Assume the ML-estimated refractive index n of Rb2CdGe2Se6 is 2.4.
K2NbO2Cl3 (Pna21) has an ML-estimated highest phonon frequency of approximately 770 cm⁻¹.